Estimates from a network trained on simulations for known or invented materials (not first-principles results)

amorphous arsenic-antimony-selenium (9 at.% As, 18 at.% Sb and 73 at.% Se) / ML-r2SCAN+D3 (remark: a learned potential made the glass) / estimated electronic gap not counting tail states 1.2 eV
Fe (P6<sub>3</sub>/mmc, hexagonal), isolated N solute atom / ML-r2SCAN / solution energy relative to the elemental solute 1.0 eV
Zn<sub>4</sub>Li<sub>7</sub>NaSe<sub>4</sub>O<sub>4</sub> (P3m1, trigonal) / ML-r2SCAN / estimated bandgap 2.1 eV
Ag<sub>5</sub>Sb (C2/m, monoclinic) / ML-r2SCAN / elastic shear modulus 21 GPa
Sc<sub>4</sub>YN<sub>5</sub>(10-10) surface (P6<sub>3</sub>/mmc, hexagonal), from the bulk band edges / ML-r2SCAN / ionization energy 3.6 eV
Cu(111)/Sc<sub>2</sub>O<sub>3</sub>(110) interface / ML-r2SCAN+rVV10 with HSE06 band edges / electron Schottky barrier 2.4 eV
amorphous As28Ga9Te63 / an ML model of a learned potential / density (d) 5.4 g/cm^3
Th<sub>7</sub>USi<sub>8</sub>Rh<sub>8</sub> (P-62m, hexagonal) / ML-r2SCAN / room-temperature resistivity 104 μΩ-cm
C<sub>13</sub>H<sub>11</sub>CuNO<sub>4</sub> (Cc, monoclinic) / ML-HSE06 / estimated bandgap 3.6 eV
P42/mnm IrO2(100) on Fm-3m ThO2(111) / ML-r2SCAN+rVV10 with HSE06 band edges (remark: this method failed a lab check) / electron Schottky barrier 3.6 eV
Co<sub>2</sub>AlSi<sub>2</sub>(0001) (P-3m1)/SnSe(010) (Cmcm) interface / ML-r2SCAN+rVV10 with HSE06 band edges (remark: this method failed a lab check) / electron Schottky barrier 0.2 eV
β-Ga<sub>1.5</sub>Al<sub>0.5</sub>O<sub>3</sub>/β-Al<sub>0.75</sub>In<sub>0.5</sub>Ga<sub>0.75</sub>O<sub>3</sub> heterostructure, strained to β-AlGaO<sub>3</sub> (001) / an ML model of a dielectric-dependent hybrid + spin-orbit coupling (remark: this method failed a lab check) / CBO (β-Al<sub>0.75</sub>In<sub>0.5</sub>Ga<sub>0.75</sub>O<sub>3</sub> − β-Al<sub>0.5</sub>Ga<sub>1.5</sub>O<sub>3</sub>) -0.5 eV
a-La<sub>26.5</sub>Zr<sub>7.7</sub>Y<sub>4.2</sub>O<sub>61.5</sub> / ML-r2SCAN (remark: a learned potential made the glass) / ε<sub>s</sub> 25
BePbO<sub>3</sub> (R3c, rhombohedral), temperature: 300 K / ML-r2SCAN / isotopically pure κ<sub>ph</sub> 8 W m⁻¹ K⁻¹
Ir<sub>6</sub>Ga<sub>5</sub>Al<sub>3</sub>Zr<sub>8</sub>La<sub>2</sub>(131) surface (Cmmm, orthorhombic) / ML-r2SCAN / surface energy per unit area 1.7 J/m2
ZrN(100)/1L-TiS<sub>3</sub> contact / ML-r2SCAN+rVV10 / energy per unit area to separate the interface into unrelaxed slabs 2.8 J/m2
amorphous Zn9Sb5Te86 / ML-r2SCAN with HSE06's shift (remark: a learned potential made the glass; this method failed a lab check) / estimated optical band gap (Tauc) 0.5 eV
amorphous SiO2/HfO2 with an oxide layer of 50% Al and 50% Sm / ML-r2SCAN (remark: a learned potential made the glass; this method failed a lab check; the HfO2 is largely crystalline) / change in threshold voltage -0.25 V
CsUCrAuS5 (C2) / ML-HSE06 / optical dielectric constant 5.7
NbC(100)/1L-PtTe<sub>2</sub> contact / ML-r2SCAN+rVV10 / energy per unit area to separate the interface into unrelaxed slabs 0.9 J/m2
a-Sn<sub>25.4</sub>Hf<sub>3.4</sub>Ga<sub>3.4</sub>Si<sub>1.7</sub>O<sub>66.1</sub> / ML-r2SCAN+rVV10 (remark: a learned potential made the glass) / formation energy relative to the pure elements -2.0 eV per atom
Ca3B2N4 (R-3m), neutral N vacancy, N-rich / ML-r2SCAN / energy of formation 4.3 eV
Mg2NiPa2O8 (C2/m), (100) surface / ML-r2SCAN / surface energy per unit area 0.9 J/m2
MoW on an a-HfO<sub>2</sub> substrate, interfacial oxygen 7 nm⁻² / ML-r2SCAN (remark: a learned potential made the glass) / work per unit area to separate the interface without relaxation 2.9 J/m2